Estimates, from a fitted model

Table. ML-estimated total thermal conductivity [W/m·K].
Rb$_{3}$Ag$_{3}$H$_{2}$I$_{8}$ is 0.285
Ga$_{1.6}$Cu$_{0.4}$S$_{2.8}$ is 3.29
YKSb is 4.16
SnSi7Au3 is 17.3
Pb$_{0.9}$Sn$_{0.1}$S (Pnma) is 0.82
CBr$_{3}$ is 1.53
Nd$_{2}$Pt$_{2}$S$_{7}$ is 4.09
In$_{0.85}$Ga$_{0.15}$GeTe$_{3}$ is 0.64